Neural-network predictions for real and hypothetical materials:

Crystal & Method & Remark & Work of separation [J/m²] \\
\hline
bilayer PdPS & ML-r²SCAN+rVV10 & this method failed a lab check & 0.440 \\
bilayer PtI4O12 & ML-r²SCAN+rVV10 & this method failed a lab check & 0.736 \\
bilayer MnBr2 & ML-r²SCAN+rVV10 & this method failed a lab check & 0.195 \\
bilayer Ni2SbSe2 & ML-r²SCAN+rVV10 & this method failed a lab check & 0.492 \\
bilayer Hg3AsSe4I & ML-r²SCAN+rVV10 & this method failed a lab check & 0.314 \\
bilayer MnS2 & ML-r²SCAN+rVV10 & this method failed a lab check & 0.301 \\
bilayer Ge2SbTe2 & ML-r²SCAN+rVV10 & this method failed a lab check & 0.350 \\
bilayer FeTe2 & ML-r²SCAN+rVV10 & this method failed a lab check & 0.446 \\